Estimated by a model fitted to DFT

We ran ML-HSE06 on P replacing O adjacent to Y replacing Ge in quartz-type GeO2 and found that its E_b (neutral defects, positive = bound) is 2.57 eV. When Li replacing W adjacent to Mo replacing W in 2H-WS2 is calculated with ML-predicted HSE06, the E_b ((Li_{W}–Mo_{W})^- from Li_{W}^- + Mo_{W}^0, positive = bound) is 0.09 eV. When Au replacing Si adjacent to Mg replacing Si in zinc-blende Si0.5Ge0.5 (space group F-43m, no. 216) (an ordered alloy) is calculated with ML-HSE06, the E_b ((Au_{Si}–Mg_{Si})^3- from Au_{Si}^- + Mg_{Si}^2-, positive = bound) is -0.29 eV. We ran estimated HSE06 on Y on Hf's site next to Zn on Zr's site in HfZrO4 (space group Pc) (an ordered alloy) and found that its E_b ((Y_{Hf}–Zn_{Zr})^+ from Y_{Hf}^0 + Zn_{Zr}^+, positive = bound) is 0.91 eV. When interstitial C next to interstitial Li in wurtzite GaN (space group P63mc) is calculated with ML-estimated HSE06, the E_b ((C_{i}–Li_{i})^3+ from C_{i}^2+ + Li_{i}^+, positive = bound) is -0.61 eV. When Al_{i} diffusion in monoclinic ZrO2 (space group P21/c, no. 14) (monoclinic, singly negative) is calculated with surrogate r²SCAN, the migration barrier is 2.19 eV. When Sn replacing B adjacent to Cl at an interstitial site in c-BN is calculated with surrogate HSE06 (remark: shallow levels aren't counted), the (2+/+) double donor level above the valence band is 2.61 eV. When C on S's site next to Li on Zn's site in zinc-blende ZnS (space group F-43m) is calculated with ML-estimated HSE06, the E_b ((C_{S}–Li_{Zn})^3- from C_{S}^2- + Li_{Zn}^-, positive = bound) is -1.34 eV. We ran estimated HSE06 on W replacing Hf adjacent to Cr at an interstitial site in monoclinic HfO2 (remark: shallow levels aren't counted) and found that its (2-/3-) triple acceptor level above the valence band is 5.44 eV. We ran estimated HSE06 on Ag on Al's site next to interstitial vanadium (V, which isn't a vacancy) in theta-Al2O3 (space group C2/m) (remark: shallow levels aren't counted) and found that its (-/2-) double acceptor level above the valence band is 6.23 eV. When As replacing O adjacent to As replacing Si in low quartz (SiO2) is calculated with surrogate HSE06 (remark: shallow levels aren't counted), the (2+/+) double donor level below the conduction band is 6.35 eV. When Al replacing In adjacent to Be replacing In in c-In2O3 is calculated with ML-estimated HSE06, the E_b ((Al_{In}–Be_{In})^+ from Al_{In}^0 + Be_{In}^+, positive = bound) is 0.29 eV. When Lu replacing Be adjacent to Sc replacing Be in wurtzite BeO is calculated with ML-estimated HSE06 (remark: shallow levels aren't counted), the (-/2-) double acceptor level above the valence band is 8.64 eV. We ran estimated r²SCAN on Cl_{i} diffusion in trigonal La2O3 (space group P-3m1, no. 164) (hexagonal, triply positive) and found that its migration barrier is 1.7 eV. We ran ML-HSE06 on Si replacing Ga adjacent to Li at an interstitial site in zinc-blende GaAs and found that its E_b (Fermi level at the conduction band minimum, positive = bound) is -0.13 eV. We ran ML-predicted HSE06 on Ga replacing Al adjacent to Na replacing Al in w-AlN and found that its E_b (neutral defects, positive = bound) is 0.07 eV.